These calculated values have been blurred a little, so none is exact

Within approximate HSE06, N at an O site paired with W on the Hf site in HfZrO4 (Pc) (an ordered alloy) (remark: the host may rearrange around N_O–W_Hf(+7); N_O–W_Hf(+7) may not be converged; the host may rearrange around N_O(+5); N_O(+5) may not be converged; a level of N_O–W_Hf may be missing) is found to have a fixed-charge binding energy for N_O(+5) + W_Hf(+2) → N_O–W_Hf(+7) of -0.91 eV. Within approximate HSE06, the 1NN complex of the Si_Al substitutional defect with Mg on the Al sublattice in α-Al2O3 (R-3c) is found to have a charge-conserving binding energy for Mg_Al(0) + Si_Al(+1) → Mg_Al–Si_Al(+1) of 0.22 eV. Substitutional Y on the Zr site immediately neighbouring Sc substituting for Zr in monoclinic ZrO2 was studied in approximate HSE06 (remark: the host may rearrange around Sc_Zr–Y_Zr(0)), where its fixed-charge binding energy (q = 0) equals 1.22 eV. Within approximate HSE06, the first-neighbour pair formed by an empty Ga lattice site and Ti substituting for Ga in monoclinic Ga2O3 (remark: v_Ga can rearrange into a lower defect) is found to have a Fermi-level-dependent binding energy at the conduction band's bottom of 0.85 eV.